Output of a DFT surrogate for possibly hypothetical materials

| compound | space group | system | functional | remark | result |
|---|---|---|---|---|---|
| KGeTeN | Pca21 | - | ML-DFT (r2SCAN) | - | average phonon frequency ⟨ω⟩ 231 1/cm |
| HfMgN2 | I41/amd | Nb_Hf | ML-hybrid DFT (HSE06) | further charges may be stable | trap depth Ec − Et (1-/0) 0.01 eV |